Surrogate-model predictions

w-AlN, Sc-on-Al substitution next to the Fe interstitial by ML-estimated HSE06 => binding energy evaluated at the conduction band's bottom 0.44 eV
zinc-blende InP, Cl interstitial paired with the Si-on-In substitution at nearest-neighbour distance by estimated HSE06 => charge-conserving binding energy for Si_In(+1) + Cl_i(+1) → Si_In–Cl_i(+2) 0.01 eV
2H-MoS2 [P63/mmc], C_S-Zn_Mo complex by estimated HSE06 => reaction energy gain for C_S(0) + Zn_Mo(-2) → C_S–Zn_Mo(-2) 0.48 eV
monoclinic ZrO2, first-neighbour pair formed by one N atom in place of a host O atom and Ag at a site normally held by Zr by ML-predicted HSE06 => binding energy (positive if they attract) (Ag_Zr(-3) + N_O(+2) → Ag_Zr–N_O(-1)) 2.18 eV
fluorite CaF2, nearest-neighbour pair of the Al-on-Ca substitution and the Ag_Ca substitutional defect by surrogate HSE06 => neutral binding energy 6.93 eV
θ-Al2O3, substitutional As on the Al site as a nearest neighbour of Hf occupying one Al site by ML-estimated HSE06 => charge-neutral pair binding energy 0.93 eV
sphalerite-type CdTe, one Na atom in an interstitial position immediately neighbouring the I-on-Te substitution by ML-HSE06 => binding energy (positive if they attract) (I_Te(+1) + Na_i(+1) → I_Te–Na_i(+2)) -0.3 eV
HfSiO4 [I41/amd], missing silicon atom beside copper replacing a hafnium atom by surrogate HSE06 => energy gain upon Cu_Hf(0) + v_Si(0) → Cu_Hf–v_Si(0) 1.48 eV